Properties predicted by machine learning for real and hypothetical materials:

| Crystal | Symmetry | Theory | Remark | Result |
|---|---|---|---|---|
| fcc Pt(100)/cubic PtP₂(100) interface | - | ML-r2SCAN+rVV10 | this method failed a lab check | work of separation W_sep 3.98 J m-2 |
| Cr₃Si/Ge(001) | - | ML-r2SCAN with HSE06 band edges | this method failed a lab check | Schottky barrier to the conduction band 0.57 eV |
| Rb₆Si₂O₇ | P2₁/c, No. 14 | ML-r²SCAN | - | static dielectric constant 7.8 |
| ZrIr2 on Cd2SeTe(001) | - | ML-r²SCAN | - | interface energy per unit area 0.73 J m-2 |